These calculated values have been blurred a little, so none is exact

approximate DFT-HSE06 predicts that Sn on Hf's site next to interstitial F in monoclinic HfO2 in P21/c (remark: Sn_Hf–F_i(+1) can rearrange into a lower defect; Sn_Hf–F_i(+1) is lower with its parts further apart; Sn_Hf–F_i can rearrange into a lower defect; F_i(+1) can rearrange into a lower defect; F_i can rearrange into a lower defect) has an association energy (> 0 is attractive) for Sn_Hf⁰ + Fᵢ⁺¹ ⇌ (Sn_Hf–Fᵢ)⁺¹ of 0.14 eV.